Predictions of a model fitted to DFT for known or invented materials (not calculations)

(110)-oriented Al2MgSe4 surface in I-4, from the bulk band edges; ML-HSE06 hybrid DFT; ionization potential (IP): 7.43 eV